Output of a DFT surrogate for real and hypothetical materials (not calculations).

ML-DFT-r2SCAN run on CaScAg2 (Fm-3m) finished: imaginary part of the interband dielectric function at 3 eV = 6.0
ML-DFT-r2SCAN run on Ni3Zn (P63/mmc) finished: imaginary part of the interband dielectric function at 3 eV = 9
ML-DFT-r2SCAN run on ScHfRuNd (P4mm) finished: imaginary part of the interband dielectric function at 3 eV = 14
ML-DFT-r2SCAN run on La2AgZn4Ga3 (P-4m2) finished: imaginary part of the interband dielectric function at 3 eV = 13
ML-DFT-r2SCAN run on LiHfAlCd (Pmma) finished: imaginary part of the interband dielectric function at 3 eV = 15
ML-DFT-r2SCAN run on VWRhPd (I-4m2) finished: imaginary part of the interband dielectric function at 3 eV = 24
ML-DFT-r2SCAN run on Pd3AgSb8 (R-3) finished: imaginary part of the interband dielectric function at 3 eV = 18
ML-DFT-r2SCAN run on Li2Ca3Tm5In16Au18 (C2/m) finished: imaginary part of the interband dielectric function at 3 eV = 10
ML-DFT-r2SCAN run on Ca8Ta2In (C2/m) finished: imaginary part of the interband dielectric function at 3 eV = 6.0
ML-DFT-r2SCAN run on Al2Cu2Ga3 (Cmcm) finished: imaginary part of the interband dielectric function at 3 eV = 16
ML-DFT-r2SCAN run on LaYVB5Te5 (P-42m) finished: imaginary part of the interband dielectric function at 3 eV = 11
ML-DFT-r2SCAN run on ScInIrRu2W (P-6) finished: imaginary part of the interband dielectric function at 3 eV = 24
ML-DFT-r2SCAN run on Y3Ni2Si2 (Immm) finished: imaginary part of the interband dielectric function at 3 eV = 7.4
ML-DFT-r2SCAN run on SmFe2Co2 (I4/mmm) finished: imaginary part of the interband dielectric function at 3 eV = 15
ML-DFT-r2SCAN run on Y2Ag3Pt8 (R-3m) finished: imaginary part of the interband dielectric function at 3 eV = 12
ML-DFT-r2SCAN run on Ba3HfAlCuGe4Pd2 (P1) finished: imaginary part of the interband dielectric function at 3 eV = 12
ML-DFT-r2SCAN run on Ba3Al8Bi (R3m) finished: imaginary part of the interband dielectric function at 3 eV = 14
ML-DFT-r2SCAN run on Ba4Ru3 (R-3m) finished: imaginary part of the interband dielectric function at 3 eV = 12
ML-DFT-r2SCAN run on MgNiIn4 (Cmcm) finished: imaginary part of the interband dielectric function at 3 eV = 13
ML-DFT-r2SCAN run on Pt6AgTi (P4/mmm) finished: imaginary part of the interband dielectric function at 3 eV = 17
ML-DFT-r2SCAN run on Y2ScIn9 (P4/mmm) finished: imaginary part of the interband dielectric function at 3 eV = 11
ML-DFT-r2SCAN run on Ta5Nb4In8Sn2 (I-42m) finished: imaginary part of the interband dielectric function at 3 eV = 19
ML-DFT-r2SCAN run on CuBe12 (I4/mmm) finished: imaginary part of the interband dielectric function at 3 eV = 16
ML-DFT-r2SCAN run on AgGaAl4 (P2/c) finished: imaginary part of the interband dielectric function at 3 eV = 9
ML-DFT-r2SCAN run on FePd9In2 (P4/mmm) finished: imaginary part of the interband dielectric function at 3 eV = 11
ML-DFT-r2SCAN run on BaPt2Ge2 (P4/nmm) finished: imaginary part of the interband dielectric function at 3 eV = 6.8
ML-DFT-r2SCAN run on Sc3P2Te (P63/mmc) finished: imaginary part of the interband dielectric function at 3 eV = 11
ML-DFT-r2SCAN run on W3Pd (P2/m) finished: imaginary part of the interband dielectric function at 3 eV = 21
ML-DFT-r2SCAN run on NbWRh6 (P-6m2) finished: imaginary part of the interband dielectric function at 3 eV = 35
ML-DFT-r2SCAN run on Sc2YRh5B2 (P4/mbm) finished: imaginary part of the interband dielectric function at 3 eV = 13
ML-DFT-r2SCAN run on La4In2O (I4/mmm) finished: imaginary part of the interband dielectric function at 3 eV = 8
ML-r2SCAN+rVV10 run on AlSn3Sb3 (P3m1) finished: imaginary part of the interband dielectric function at 3 eV = 18